Crystal & Symmetry & Case & Method & Remark & Result \\
\hline
a-Si$_{0.38}$Sr$_{0.25}$Ti$_{0.24}$Al$_{0.13}$O$_x$ & - & - & ML-r2SCAN+rVV10 & a learned potential made the glass & formation energy E$_f$ -3.22 eV atom⁻¹ \\
BaLa2O4 & P42mc & - & ML-DFT-r2SCAN & - & estimated electronic band gap 3.46 eV \\
AgZnAuSnSe$_4$ & I-4 & - & ML-DFT-HSE06 & - & estimated electronic band gap 0.39 eV \\
Ge$_{0.71875}$Si$_{0.28125}$/Ge$_{0.34375}$Si$_{0.65625}$ interface, pseudomorphic on Si$_{0.75}$Ge$_{0.25}$(110) & - & - & ML-HSE06 with spin–orbit coupling & this method failed a lab check & hole barrier from Si$_{0.28125}$Ge$_{0.71875}$ into Si$_{0.65625}$Ge$_{0.34375}$ 0.40 eV \\
KSn & I4$_1$/acd & - & ML-DFT-r2SCAN & - & bulk modulus 14.4 GPa \\
Sr-terminated SrZrO$_3$(101) covered by Cu(111) & - & - & ML-r2SCAN+rVV10 with HSE06 band edges & - & barrier height Φ$_{Bn}$ 1.99 eV \\
Pm-3m ScF3(110) on R-3m KPrO2(0001) & - & - & ML-r2SCAN+rVV10 with HSE06 band edges & 4f levels left out & hole barrier from ScF$_3$ into KPrO$_2$ -6.78 eV \\
Mg$_5$Ti$_{13}$O$_{30}$ & Pm & - & ML-DFT-r2SCAN & - & mean linear CTE at 300 K 6.7 ppm/°C \\
Ba2P2TeO9 & P-1 & B on O's site & ML-DFT-HSE06 & further charges may be stable & charge-state transition level (-/0) referenced to the VBM 3.09 eV \\
trigonal AgScSe$_2$(10-12)/cubic ScN(100) heterojunction & - & - & ML-r2SCAN+rVV10 with HSE06 band edges & - & hole barrier from AgScSe$_2$ into ScN 0.18 eV \\
RaMg$_4$Ti$_2$N$_6$ & P-1 & - & ML-DFT-r2SCAN & - & valence-band hole effective mass 2.44 m_0 \\
stack of two HfNbS$_4$ monolayers & - & - & ML-r2SCAN+rVV10 & this method failed a lab check & work of separation 0.325 J m⁻² \\
LaAuSnTe3 & Cmcm & - & ML-DFT-r2SCAN & - & average electron effective mass 0.38 m_0 \\
V$_2$B$_3$ deposited on GaN(0001) & - & - & ML-r2SCAN with HSE06 band edges & this method failed a lab check & barrier height Φ$_{Bn}$ 1.09 eV \\
Ga$_{0.75}$Al$_{0.25}$As/AlP$_{0.75}$As$_{0.25}$ interface, pseudomorphic on GaAs(001) & - & - & ML-HSE06 with spin–orbit coupling & this method failed a lab check & electron barrier from Al$_{0.25}$Ga$_{0.75}$As into AlAs$_{0.25}$P$_{0.75}$ -0.43 eV \\
ScAlO$_3$ (scandium orthoaluminate) & R3c & $\mathrm{Pd_{i}}$ & an ML model of the study of a defect (r2SCAN, against HSE06's band edges) & further charges may be stable & ΔH$_f$ of the defect at E$_F$ = E$_{VBM}$ + E$_g$/2 in its most favorable growth limit 5.97 eV \\
Ga$_{0.5625}$In$_{0.4375}$P/InAs interface, pseudomorphic on GaAs$_{0.4375}$P$_{0.5625}$(001) & - & - & ML-HSE06 with spin–orbit coupling & this method failed a lab check & electron barrier from In$_{0.4375}$Ga$_{0.5625}$P into InAs -0.87 eV \\
Rb$_2$Cu(H$_2$Sc$_2$O$_7$)$_2$·2H$_2$O & P-1 & - & ML-r2SCAN and HSE06 & - & static dielectric constant 9.4 \\
BaSO$_4$(001) covered by Ir(001) & - & - & ML-r2SCAN+rVV10 & this method failed a lab check & work of separation 0.65 J m⁻² \\
N-terminated ε-TaN-structured TaN(11−21) covered by Rh(111) & - & - & ML-r2SCAN+rVV10 & this method failed a lab check & work of separation 3.50 J m⁻² \\
BaCoSn$_2$ & Cmcm & (1 0 0) surface plane & ML-DFT-r2SCAN & - & surface energy per unit area 0.72 J m⁻² \\
KNaZnCuXe$_3$Br$_{12}$ & P2 & - & ML-DD-r2SCANH with spin-orbit coupling & - & estimated electronic band gap 2.56 eV \\
a-In–Ga–Se–S (26 at.% In, 13 at.% Ga, 52 at.% Se and 9 at.% S) & - & - & ML-r2SCAN+rVV10 & a learned potential made the glass & volumetric mass density 5.16 g/cm³ \\
Cs2Sc2NpS6 & Pm & - & ML-r2SCAN+rVV10 & - & average electron effective mass 7.1 m_0 \\
Y$_2$O$_3$ (yttrium sesquioxide) & P-3m1 & $\mathrm{N_{O}}$ & ML-r2SCAN with HSE06 band edges & further charges may be stable & charge-state transition level (0/+) referenced to the VBM 1.71 eV \\
hexagonal VB$_2$(10-11) contact to cubic CaTe(100) & - & - & ML-r2SCAN+rVV10 with HSE06 band edges & this method failed a lab check & barrier height Φ$_{Bn}$ 0.84 eV \\
β-Ga$_2$O$_3$/β-Al$_{0.75}$In$_{0.5}$Ga$_{0.75}$O$_3$ interface, pseudomorphic on β-Al$_{0.5}$Ga$_{1.5}$O$_3$(001) & - & - & an ML model of a dielectric-dependent hybrid with spin–orbit coupling & this method failed a lab check & electron barrier from β-Ga$_2$O$_3$ into β-Al$_{0.75}$In$_{0.5}$Ga$_{0.75}$O$_3$ 0.00 eV \\
ZrCu$_2$P & I4$_1$/amd & Cu–Zr exchange defect, charge: 0 & ML-DFT-r2SCAN & - & energy cost of swapping two nearby atoms 3.13 eV \\
Mg$_3$Sc$_{15}$Ni$_2$C$_5$O$_{15}$ & F-43m & (1 1 0) surface plane & ML-RPBE & - & DFT-RPBE CO adsorption energy -1.72 eV \\
BaMgSe$_2$ & Pnma & - & ML-DFT-r2SCAN & - & E$_f$ -1.90 eV atom⁻¹ \\
Na$_5$P$_3$O$_{10}$·6H$_2$O & P-1 & - & ML-r2SCAN+rVV10 & - & valence-band hole effective mass 30.0 m_0 \\
dirhodium trioxide(II) & - & $\mathrm{Mn_{Rh}}$ & ML-r2SCAN with HSE06 band edges & further charges may be stable & charge-state transition level (-/0) referenced to the VBM 1.72 eV \\